Q: What does ML-r2SCAN give for amorphous Zr66Si34 oxynitride with 34% N (remark: a learned potential made the glass)?
A: The static dielectric constant ε_0 is 19.3.

Task: estimate the ML-r2SCAN result for amorphous 52.6SnO2-30.5HfO2-5.3In2O3-11.6ZrO2 (mol%) (remark: a learned potential made the glass).
Answer: static dielectric constant ε_0 16.6

Q: What does ML-r2SCAN give for amorphous As25Sb6Te24Se45 (remark: a learned potential made the glass)?
A: The static dielectric constant ε_0 is 18.1.

Task: estimate the ML-r2SCAN result for amorphous 56.2Ta2O5-34.7HfO2-9.1Al2O3 (mol%) (remark: a learned potential made the glass).
Answer: static dielectric constant ε_0 16.8

Task: estimate the ML-r2SCAN result for amorphous 60Ta2O5-40Li2O (mol%) (remark: a learned potential made the glass).
Answer: static dielectric constant ε_0 16.6

Q: What does ML-r2SCAN give for amorphous 77SiO2-23SrO (mol%) (remark: a learned potential made the glass)?
A: The static dielectric constant ε_0 is 6.18.

Task: estimate the ML-r2SCAN result for amorphous Si0.65Ca0.26Zr0.09O0.907N0.556 (remark: a learned potential made the glass).
Answer: static dielectric constant ε_0 9.9

Task: estimate the ML-r2SCAN result for amorphous 38Ta2O5-35Y2O3-27Al2O3 (mol%) (remark: a learned potential made the glass).
Answer: static dielectric constant ε_0 16.5